These calculated values have been blurred a little, so none is exact

β-Ga2O3, Mg_Ga-S_O pair; approximate HSE06; +3/+1 level relative to the VBM: 1.66 eV